Surrogate-model predictions

| compound | theory | remark | ideal work of separation [J/m^2] |
|---|---|---|---|
| Re-terminated ReB2(0001) (rhenium diboride type)–Re(0001) interface | estimated r2SCAN+rVV10 | this method has passed no lab check, and failed one on pairs that react | 5.9 |
| hexagonal Sc5Ge3(10-10) covered by γ-Ni(100) | estimated r2SCAN+rVV10 | - | 4.07 |
| hexagonal Ho(0001) covered by tetragonal TaMoN(001) | estimated r2SCAN+rVV10 | - | 2.59 |
| rhombohedral double perovskite Ba2BiSbO6(0001) covered by γ-Ni(111) | estimated r2SCAN+rVV10 | this method failed a lab check: work of separation | 0.72 |